Machine-learning estimates, not calculations

estimated HSE06 predicts that B on In's site next to Ti on In's site in bixbyite In2O3 (space group Ia-3) (remark: shallow levels aren't counted) has a (2+/+) thermodynamic transition level above the valence band edge of 0.48 eV.

surrogate HSE06 gives Y on Al's site next to interstitial Ni in wurtzite AlN (space group P63mc) (remark: shallow levels aren't counted) a (2+/+) thermodynamic transition level above the valence band edge of 1.25 eV.

estimated HSE06 predicts that F on O's site next to Na on Si's site in Si2N2O (space group Cmc21) (remark: shallow levels aren't counted) has a (0/-) thermodynamic transition level above the valence band edge of 1.76 eV.

surrogate HSE06 gives the Ba-F pair (Ba_Zr–F_O) in monoclinic ZrO2 (space group #14) (remark: shallow levels aren't counted) a (2+/+) thermodynamic transition level above the valence band edge of 0.51 eV.

ML-predicted HSE06 predicts that the C-Ca pair (C_Si–Ca_Si) in beta-Si3N4 (space group #176) (remark: shallow levels aren't counted) has a (0/-) thermodynamic transition level above the valence band edge of 1.48 eV.

ML-estimated HSE06 gives the Al-vacancy pair (Al_Si–v_Si) in zinc-blende Si0.5Ge0.5 (atomically ordered alloy) (remark: shallow levels aren't counted) a (-/2-) thermodynamic transition level above the valence band edge of 0.68 eV.

ML-predicted HSE06 predicts that the C-Nb pair (C_Hf–Nb_Hf) in HfO2 (space group #29) (remark: shallow levels aren't counted) has a (6-/7-) thermodynamic transition level above the valence band edge of 6.01 eV.

surrogate HSE06 predicts that B on Si's site next to Sc on Si's site in α-quartz SiO2 (space group P3221) (remark: shallow levels aren't counted) has a (0/-) thermodynamic transition level above the valence band edge of 1.93 eV.